Machine-learning estimates, not calculations

[ML-predicted HSE06] monoclinic HfO2, nearest-neighbor pair of Ca replacing a Hf atom and a Be_Hf substitution (remark: shallow levels aren't counted): thermodynamic -2/-4 level above the valence band = 2.29 eV
[ML-estimated HSE06] quartz-type GeO2, complex of an As_O substitution and Ga in place of one Ge atom (remark: shallow levels aren't counted): (+2/+1) level measured from the valence band maximum = 2.22 eV
[ML-predicted HSE06] wurtzite GaN (P63mc), nearest-neighbor pair of Sr in place of one Ga atom and C substituting for N (remark: shallow levels aren't counted): ε(+2/0) above the valence band maximum = 0.83 eV
[ML-HSE06] crystalline InGaZnO4, with Ga and Zn ordered in rows, Ca on Ga's site next to La on Ga's site (remark: shallow levels aren't counted): 0/-1 thermodynamic level (from VBM) = 0.74 eV
[ML-HSE06] 4H-SiC, Cl interstitial and O at an interstitial site side by side (remark: shallow levels aren't counted): +1/-1 level, VBM-referenced = 2.13 eV
[estimated HSE06] fluorite CaF2, complex of B in place of one Ca atom and Lu substituting for Ca (remark: shallow levels aren't counted): transition level for +3/+2 relative to the VBM = 0.43 eV
[estimated HSE06] cubic Sc2O3, extra N atom between lattice sites next to one Hf atom in place of a host Sc atom (remark: shallow levels aren't counted): transition level above valence band (+3/+2) = 1.54 eV
[ML-estimated HSE06] β-Ga2O3, Ag_Ga-C_O complex (remark: shallow levels aren't counted): transition level above valence band (0/-1) = 3.4 eV